Estimates, from a fitted model

Columns: ML-estimated bulk modulus B [GPa]; ML-estimated total thermal conductivity [W/(cm K)]; ML-estimated Young's modulus [GPa]
HoRu₃P₂ = 200, 0.125, 241
TbGa₃O₆ = 160, 0.057, 198
GdMnClO₃ (Pnma, No. 62) = 70, 0.0292, 90
LaMn0.28Ga0.72O3 = 160, 0.0302, 185
HO₃ = 8, 0.0264, 18.0
La0.65Ca0.35MnO3 = 150, 0.064, 190
GdFe₄Si₁₂ (Im3̄, No. 204) = 150, 0.069, 263
Dy₃CrS₆ = 90, 0.0125, 109